These calculated values have been blurred a little, so none is exact.

Checked the approximate r²SCAN segregation energy at the deepest site for P in hcp Co at 800 K and got -0.3 eV.
The approximate HSE06 functional places the binding energy (positive if they attract) (between neutral defects) for the Si–Zr complex ($\mathrm{Si_{Ga}}$–$\mathrm{Zr_{Ga}}$) in monoclinic Ga$_2$O$_3$ at about -0.4 eV.
At the approximate dielectric-dependent hybrid + spin-orbit coupling level, the electron barrier from the first layer into the second for the β-Ga$_2$O$_3$/β-Al$_{0.25}$Ga$_{1.75}$O$_3$ interface, coherently strained to ($\bar{2}$01)-oriented β-AlGaO$_3$ is about 0.20 eV.
For a system consisting of interstitial Ag diffusion in orthorhombic YF$_3$ (singly positive), the approximate HSE06 migration barrier (along [0 1 0]) is about 0.9 eV.
The approximate HSE06 prediction for the binding energy (positive if they attract) (between neutral defects) of B on Ga's site next to Sc on Ga's site in wurtzite GaN (P63mc) is about 0.57 eV.
